Surrogate-model predictions for real and hypothetical materials (not first-principles results)

[ML-r2SCAN meta-GGA] LaPd2 in Cmcm: phonon-limited resistivity at 300 K = 25.4 μΩ cm
[ML-PBEsol + spin-orbit coupling] Cr3Co2Ir6Au6 in P63: phonon-limited resistivity at 300 K = 49 μΩ cm
[ML-r2SCAN meta-GGA] Ti3S2 in I4/mmm: phonon-limited resistivity at 300 K = 33.0 μΩ cm
[ML-r2SCAN meta-GGA] CaCu2Ge2 in I4/mmm: phonon-limited resistivity at 300 K = 10.2 μΩ cm
[ML-r2SCAN meta-GGA] Fe3Al10 in Im-3m: phonon-limited resistivity at 300 K = 93 μΩ cm
[ML-PBEsol + spin-orbit coupling] Hf2B3 in R-3m: phonon-limited resistivity at 300 K = 10.3 μΩ cm
[ML-r2SCAN meta-GGA] Zr12TiP4Pd2 in R32: phonon-limited resistivity at 300 K = 102 μΩ cm
[ML-DFT (PBEsol)] RuNi3 in I4/mmm: phonon-limited resistivity at 300 K = 11.3 μΩ cm